Formula & Symmetry & Functional & Result \\
\hline
TiZnCu4Ir2 & Cmm2 & ML-r2SCAN meta-GGA & position of the lowest plasmon resonance 13.9 eV \\
Rb2Sc20Bi5S16 & C2/m & ML-r2SCAN meta-GGA & C11 109 GPa \\
V4Mn3O7(BO3) & #38 & ML-r2SCAN+U & Debye temperature θD 566 K \\
BaCaZr2O6 & #26 & ML-r2SCAN meta-GGA & Debye temperature from the mean phonon frequency 574 K \\